All values below are estimates from a machine-learned model of what the named method would give, not calculations or measurements. Some random noise has been added.

ML-estimated HSE06 | one Hf atom in place of a host W atom as a nearest neighbour of Cl substituting for Se in bulk 2H-WSe2 | pair binding energy (neutral charge states, negative if unbound) | about 1.8 eV
With the ML-estimated r2SCAN functional, the interfacial dopant segregation energy for In on the Ge sublattice at the interface of Ge(111) with an overlayer of Ru2Si (Co2Si type) (remark: an idealized interface) works out to -0.78 eV.
Estimated segregation energy per atom (most stable interface position minus a position inside the semiconductor) for Be at a site normally held by Si at the interface that Si(001) forms with ScB2 (remark: an idealized interface) (ML-estimated r2SCAN): -2.3 eV.
ML-estimated HSE06 pair dissociation energy (energy needed to split the neutral pair into isolated neutral defects) for the nearest-neighbour pair of As occupying one Ge site and F substituting for Ge in SiGe, ordered as zinc blende (the real alloy is random): 0.66 eV.
As for AgMg(110) on rhombohedral MoB2-type MoB2(10-14) with O at 8.6 atoms per nm² where the two meet (remark: this method has passed no lab check, and failed one on pairs that react), the relaxed separation energy per unit area with ML-estimated r2SCAN+rVV10 comes out at 2.22 J/m2.
Method: ML-estimated r2SCAN; property: film-substrate work of separation (including relaxation, with the impurity remaining on the surface where it is more stable); structure: the Al(111)/Nb-ended NbB2(0001) (aluminium diboride structure) stack with Cl at an areal density of 10.3 nm^-2 between the layers (remark: not checked against measurements); value: about 0.13 J/m².
The relaxed work of adhesion for a layer of Mg(0001) on a substrate of ζ-Fe2N-type Mo2C(111) with N impurities at 4.1e14 cm⁻² sandwiched between them (remark: not checked against measurements), according to ML-estimated r2SCAN, is 2.29 J/m2.
Note that the ML-estimated HSE06 pair binding energy for a defect pair in bulk hexagonal BN with one C atom in place of a host B atom next to interstitial C (remark: all defects neutral) is about 3.15 eV.
The ML-estimated HSE06 functional places the pair dissociation energy (energy needed to split the neutral pair into isolated neutral defects) for O at a site normally held by N and Li at a site normally held by B side by side in bulk hexagonal BN at 6.42 eV.
When the P-on-O substitution immediately neighbouring one Ag atom in place of a host Be atom in BeO is treated with ML-estimated HSE06, the neutral-pair binding energy (positive when the pair is more stable than its separate neutral parts) is 2.7 eV.
At the ML-estimated HSE06 level, the neutral complex binding energy for a vacant O site and the Te-on-O substitution in adjacent positions in the Al2O3 (C2/m) lattice is 0.1 eV.
Result for zircon, ZrSiO4 containing substitutional Cl on the O site and N at a site normally held by O as nearest neighbours, ML-estimated HSE06 level, pair dissociation energy (energy needed to split the neutral pair into isolated neutral defects): about 4.41 eV.
Result for the nearest-neighbour configuration of a vacancy left by a missing O atom and an extra Hf atom between lattice sites in rutile SnO2, ML-estimated HSE06 level, pair dissociation energy (energy needed to split the neutral pair into isolated neutral defects): 0.4 eV.
The ML-estimated HSE06 functional places the association energy (energy released on pairing, with all species neutral) for Ca at a site normally held by Mo as a nearest neighbour of As substituting for Se in monolayer MoSe2 at 0.46 eV.
The table lists the ML-estimated r2SCAN relaxed adhesion energy (work per area to split the interface, minimized over which surface keeps the impurity) for the Au(111)-on-C49-type TiSi2(010) interface carrying 0.89 ML of P (remark: not checked against measurements) as about 0.50 J/m2.
The ML-estimated r2SCAN data give the interface segregation energy for an interstitial H atom sitting between the Sc5Si3 (Mn5Si3 type) film and the Si(111) surface (remark: an idealized interface) as -1.2 eV.
